Ba0.5Pb0.5Sn0.75Ti0.25O3/KTaxNb1−xO3 (x = 0.25) heterojunction on a (001) PbSnO3 substrate
functional: an ML model of a dielectric-dependent hybrid + SOC
remark: this method failed a lab check
conduction band offset E_c(KTa0.25Nb0.75O3) − E_c(Ba0.5Pb0.5Sn0.75Ti0.25O3): -1.22 eV

AsP(21-30) surface (P6_3mc, hexagonal)
functional: ML-DFT-r2SCAN
workfunction: 4.73 eV

a-AlTeON (22.8 at.% Al, 17.2 at.% Te, 43.3 at.% O and 16.8 at.% N)
functional: ML-DFT-HSE06
remark: a learned potential made the glass
predicted bandgap with tail states: 3.01 eV

Cs2TeCl6(111) with a Sr3SiO(010) overlayer
functional: ML-r2SCAN+rVV10 with HSE06 band edges
valence band offset E_v(Sr3SiO) − E_v(Cs2TeCl6): 2.79 eV

NbCr2 on top of diamond(001)
functional: ML-r2SCAN with HSE06 band edges
remark: this method failed a lab check
n-type barrier height: 3.91 eV

CaZn3Cu20ReNi12W(1-12) surface (P1, triclinic)
functional: ML-RPBE
hydrogen adsorption energy calculated with the RPBE functional: -0.56 eV

Ir5Ge3 (I4/mcm), Ir and Ge on each other's sites, charge: 0
functional: ML-DFT-r2SCAN
energy required to interchange two atoms on nearby lattice sites: 1.45 eV

Ag3SbSe4 (C2/m, monoclinic)
functional: ML-DFT-HSE06
predicted bandgap: 0.00 eV